Within ML-r²SCAN, trigonal WIr in P3 is found to have a ρ(300 K) of 32.9 micro-ohm cm.